Estimates for ideal, clean interfaces

## film of rhombohedral Bi(0001) on monoclinic In$_{6}$S$_{7}$(001)
ML-r2SCAN+rVV10 results
remark: this method failed a lab check: work of separation
interface separation energy: 0.3 J m-2

## I-42m Cu2ZnGeSe4(001) on Cmce Bi2TeO6(010)
ML-r2SCAN+rVV10 results
interface separation energy: 0.8 J m-2

## film of rock-salt ThSe(100) on cubic YP(100)
ML-r2SCAN+rVV10 results
interface separation energy: 1.3 J m-2

## film of cubic PtSn$_{2}$(111) on rutile IrO$_{2}$(100)
ML-r2SCAN+rVV10 results
interface separation energy: 1.7 J m-2

## film of MAX-phase Ti$_{2}$AlN(0001) on tetragonal ZnSiAs$_{2}$(110)
ML-r2SCAN+rVV10 results
remark: this method failed a lab check: work of separation
interface separation energy: 3.2 J m-2

## film of cubic BaO(100) on rhombohedral Ca$_{2}$PI(10$\bar{1}$4)
ML-r2SCAN+rVV10 results
interface separation energy: 0.6 J m-2

## Fm-3m Rh2P(100) on P4/mmm MnIr(101)
ML-r2SCAN+rVV10 results
interface separation energy: 4.6 J m-2

## film of hexagonal Nb$_{5}$N$_{6}$(10$\bar{1}$0) on kesterite Cu$_{2}$ZnSnS$_{4}$(100)
ML-r2SCAN+rVV10 results
remark: this method failed a lab check: work of separation
interface separation energy: 2.1 J m-2

## film of monoclinic ZrTe$_{3}$(001) on δ-ZnCl$_{2}$(110)
ML-r2SCAN+rVV10 results
remark: this method failed a lab check: work of separation
interface separation energy: 0.2 J m-2

## film of cubic ScPt$_{3}$(111) on rhombohedral SnSb$_{2}$Te$_{4}$(0001)
ML-r2SCAN+rVV10 results
remark: this method failed a lab check: work of separation
interface separation energy: 1.5 J m-2

## P63/mmc Ta2GaC(0001) on Pnma CaH2(001)
ML-r2SCAN+rVV10 results
remark: this method failed a lab check: work of separation
interface separation energy: 1.7 J m-2

## Fm-3m ZrB12(111) on P63mc AlN(10-10)
ML-r2SCAN+rVV10 results
remark: this method failed a lab check: work of separation
interface separation energy: 2.9 J m-2

## film of tetragonal Zr$_{5}$Te$_{4}$(100) on monoclinic Cu$_{2}$SnS$_{3}$(010)
ML-r2SCAN+rVV10 results
remark: this method failed a lab check: work of separation
interface separation energy: 1.3 J m-2

## Ni(001) on ZnF2(100) (rutile structure)
ML-r2SCAN+rVV10 results
remark: this method has passed no lab check, and failed one on pairs that react
work of interfacial separation per unit area: 1 J m-2

## Pm-3m HfRu(100) on Fm-3m Pd(111)
ML-r2SCAN+rVV10 results
interface separation energy: 5.5 J m-2

## film of bcc Ta(110) on TaN(10$\bar{1}$0) [P$\bar{6}$2m]
ML-r2SCAN+rVV10 results
interface separation energy: 5.4 J m-2